Machine-learning estimates, not calculations

| compound | functional | remark | work of separation W<sub>sep</sub> [J m-2] |
|---|---|---|---|
| cubic ScPt<sub>3</sub>(111)/rhombohedral Y<sub>2</sub>C(0001) | ML-estimated r2SCAN+rVV10 | - | 3.69 |
| cubic ZnS(110)/orthorhombic AlGaN<sub>2</sub>(100) [wurtzite (11-20)] | ML-estimated r2SCAN+rVV10 | - | 0.94 |
| monoclinic MoO<sub>2</sub>(100)/antifluorite Mg<sub>2</sub>Si(110) | ML-estimated r2SCAN+rVV10 | this method failed a lab check: work of separation | 1.54 |
| Pm-3n Nb3Sn(111) on Fm-3m NbN(100) | ML-estimated r2SCAN+rVV10 | - | 2.73 |
| loellingite FeAs<sub>2</sub>(101)/kesterite Cu<sub>2</sub>ZnGeTe<sub>4</sub>(001) | ML-estimated r2SCAN+rVV10 | - | 1.32 |
| 1T'-MoTe<sub>2</sub>(001)/tetragonal PtS(100) | ML-estimated r2SCAN+rVV10 | this method failed a lab check: work of separation | 1.08 |
| cubic LaPb<sub>3</sub>(111)/trigonal CaMg<sub>2</sub>As<sub>2</sub>(0001) | ML-estimated r2SCAN+rVV10 | this method failed a lab check: work of separation | 0.74 |
| Pnma Nb2C(100) on P63/mmc PtSn(10-11) | ML-estimated r2SCAN+rVV10 | - | 3.44 |